Properties predicted by machine learning for possibly hypothetical materials (not first-principles results).

- bromine in nickel at 400 K: ML-r2SCAN meta-GGA segregation free energy at grain boundaries (ΔF_seg) -1.31 eV
- rhodium in nickel at 700 K: ML-r2SCAN meta-GGA segregation free energy at grain boundaries (ΔF_seg) -0.25 eV
- gold in iridium at 650 K: ML-r2SCAN meta-GGA segregation free energy at grain boundaries (ΔF_seg) -0.70 eV
- Sr in Ru at 750 K: ML-r2SCAN meta-GGA segregation free energy at grain boundaries (ΔF_seg) -1.65 eV
- indium in silver at 600 K: ML-r2SCAN meta-GGA segregation free energy at grain boundaries (ΔF_seg) -0.12 eV
- Sr in Cu at 500 K: ML-r2SCAN meta-GGA segregation free energy at grain boundaries (ΔF_seg) -1.98 eV
- tellurium in copper at 700 K: ML-r2SCAN meta-GGA segregation free energy at grain boundaries (ΔF_seg) -0.93 eV
- arsenic in tungsten at 450 K: ML-r2SCAN meta-GGA segregation free energy at grain boundaries (ΔF_seg) -1.90 eV
- O in Cu at 650 K: ML-r2SCAN meta-GGA segregation free energy at grain boundaries (ΔF_seg) -0.83 eV
- nitrogen in copper at 400 K: ML-r2SCAN meta-GGA segregation free energy at grain boundaries (ΔF_seg) -0.68 eV
- silicon in nickel at 550 K: ML-r2SCAN meta-GGA segregation free energy at grain boundaries (ΔF_seg) -0.41 eV
- Ca in Ir at 900 K: ML-r2SCAN meta-GGA segregation free energy at grain boundaries (ΔF_seg) -1.46 eV
- nitrogen in platinum at 850 K: ML-r2SCAN meta-GGA segregation free energy at grain boundaries (ΔF_seg) -0.32 eV
- mercury in silver at 550 K: ML-r2SCAN meta-GGA segregation free energy at grain boundaries (ΔF_seg) -0.14 eV
- manganese in iridium at 850 K: ML-r2SCAN meta-GGA segregation free energy at grain boundaries (ΔF_seg) -0.14 eV
- phosphorus in cobalt at 600 K: ML-r2SCAN meta-GGA segregation free energy at grain boundaries (ΔF_seg) -0.87 eV
- lanthanum in molybdenum at 500 K: ML-r2SCAN meta-GGA segregation free energy at grain boundaries (ΔF_seg) -2.16 eV
- Ba in Al at 450 K: ML-r2SCAN meta-GGA segregation free energy at grain boundaries (ΔF_seg) -2.26 eV
- iron in tungsten at 400 K: ML-r2SCAN meta-GGA segregation free energy at grain boundaries (ΔF_seg) -0.96 eV
- Te in hcp Co at 650 K: ML-r2SCAN meta-GGA segregation free energy at grain boundaries (ΔF_seg) -0.76 eV
- bromine in aluminum at 800 K: ML-r2SCAN meta-GGA segregation free energy at grain boundaries (ΔF_seg) -1.60 eV
- Hg in Mo at 700 K: ML-r2SCAN meta-GGA segregation free energy at grain boundaries (ΔF_seg) -1.26 eV
- phosphorus in titanium at 700 K: ML-r2SCAN meta-GGA segregation free energy at grain boundaries (ΔF_seg) -0.67 eV
- barium in silver at 550 K: ML-r2SCAN meta-GGA segregation free energy at grain boundaries (ΔF_seg) -1.38 eV